According to ML-DFT-r2SCAN, crystalline TiPdC2 on amorphous HfO2 with 2 O/nm² between them (remark: a learned potential made the glass) has an unrelaxed work of adhesion of 3.3 J m⁻².

According to ML-DFT-r2SCAN, crystalline Ti3ZrN4 on amorphous SiO2 (remark: a learned potential made the glass) has an unrelaxed work of adhesion of 0.9 J m⁻².

According to ML-DFT-r2SCAN, crystalline GaZr on amorphous HfO2 (remark: a learned potential made the glass) has an unrelaxed work of adhesion of 2.8 J m⁻².

At the ML-DFT-r2SCAN level, the HfO2–crystalline HfWC2 interface, with 4.5 interfacial O atoms per nm² (remark: a learned potential made the glass) shows an unrelaxed work of adhesion of 3.3 J m⁻².

At the ML-DFT-r2SCAN level, the HfO2–Ir3Ru interface, with 4.5 interfacial O atoms per nm² (remark: a learned potential made the glass) shows an unrelaxed work of adhesion of 2.1 J m⁻².

According to ML-DFT-r2SCAN, Tc3Au on amorphous SiO2 (remark: a learned potential made the glass) has an unrelaxed work of adhesion of 0.4 J m⁻².

At the ML-DFT-r2SCAN level, BeTl on amorphous Al2O3 (remark: a learned potential made the glass) shows an unrelaxed work of adhesion of 1.2 J m⁻².

At the ML-DFT-r2SCAN level, the Al2O3–CuIr interface (remark: a learned potential made the glass) shows an unrelaxed work of adhesion of 1.4 J m⁻².

At the ML-DFT-r2SCAN level, the ZrO2–VZr interface (remark: a learned potential made the glass) shows an unrelaxed work of adhesion of 4.2 J m⁻².

At the ML-DFT-r2SCAN level, the Al2O3–crystalline SiN interface (remark: a learned potential made the glass) shows an unrelaxed work of adhesion of 2.3 J m⁻².

According to ML-DFT-r2SCAN, the SiO2–V3W interface (remark: a learned potential made the glass) has an unrelaxed work of adhesion of 2.5 J m⁻².

At the ML-DFT-r2SCAN level, the Al2O3–Au3Al interface (remark: a learned potential made the glass) shows an unrelaxed work of adhesion of 1.2 J m⁻².